Estimates, from a fitted model

# ML-estimated modulus of rigidity [GPa]; ML-estimated melting point [K]; ML-estimated bulk modulus [GPa]
Eu₂CrB₂, 44 1519 69
CaNb₂S₃(PS₄)₂, 15 1083 25
Ca5NbSn3, 28 1551 49
TmGe₂Ir₂, 58 1964 170
AgH, 19 696 55
Ca₃Li₆Ge₆Bi₂O₂₁, 36 1316 80
CaCd₂, 22 972 41
ZrCo₀.₉₅Ni₀.₀₅, 49 1568 140
Mg₂Ge₀.₁₉₇₅Si₀.₅₉₂₅Sn₀.₂Sb₀.₀₁, 44 1282 52
RbAl0.99Ga0.01Ge (P4/nmm), 18 1013 28
Ca₃GeO₅, 46 2111 100
Ta₀.₃Ti₀.₇C₀.₉₈, 210 3365 270
NaCaF₃, 32 1274 57
Al₁.₈₆Pt₂.₁₄, 79 1751 190
LiCaF₃ (No. 221), 45 1194 74
Ba₃La₄SmRhO₁₂, 50 2048 110